# Properties predicted by machine learning

ML-r2SCAN+U predicts that F6K2PdSr (P2_1/c) has an electron effective mass for density of states calculations of 26.6 mₑ.

ML-r2SCAN+rVV10 gives Cu2P2Se6Sr (P-1) an electron effective mass for density of states calculations of 1.07 mₑ.

ML-r2SCAN+rVV10 gives S12Sc2Y (P-1) an electron effective mass for density of states calculations of 3.1 mₑ.

ML-r2SCAN+U predicts that VBi2O5 (Pcca) has an electron effective mass for density of states calculations of 1.83 mₑ.